Estimates, from a fitted model

We take the ML-estimated atomic volume Ω of Hf2PTe2 to be 24.4 Å³.
TaB12 is described by an ML-estimated elastic constant C11 of 643 gigapascals.
The ML-estimated band gap energy of Na1.84Cs0.16Te is on the order of 2.83 eV.
Note that the room-temperature ML-estimated elastic stiffness constant C13 of CeGa2Ru2 (I4/mmm) is 120 GPa.
Worth remembering: CsInTe2O6 has an ML-estimated band gap of 4.13 eV.
Mg0.95Cd0.05F2's room-temperature ML-estimated rigidity is 47.8 GPa.
Take the ML-estimated linear thermal expansion coefficient of C2GeZr3 to be 6.5 10⁻⁶/K.
Under ambient conditions, InTe3As has an ML-estimated Debye temperature of 160 kelvin.
Sample: K0.25Ag0.75Br (space group Fm-3m, no. 225). Known ML-estimated electron effective mass: 0.428 m_e.
Meanwhile, the ML-estimated melting point of ordered Na0.5K0.5H (Fddd, no. 70) is 608 K.
What's the ML-estimated thermal conductivity λ of MnH4SeF2O4? It's 1.4 W m⁻¹ K⁻¹.
A: Zn0.94Ga0.06S has an ML-estimated band gap of 3.73 eV.
Similarly, the ML-estimated modulus of rigidity of ZrNiMo is 64 GPa.
material=LiTm(CO3)2, property=ML-estimated formation energy, value=-2.45 eV per atom
SrEu2Fe2O7 is associated with an ML-estimated modulus of rigidity of 69 GPa.
Panel (b): ScH10C3O14, room-temperature ML-estimated static permittivity 4.5.